## PbTe (100) grown on CaPdF6 (01-12)
ML-r2SCAN+rVV10 results
remark: this method failed a lab check
work of separation (WoS): 0.75 J/m2

## CsGaTiO4 in Pmc21, no. 26
ML-r2SCAN results
K0: 38.4 GPa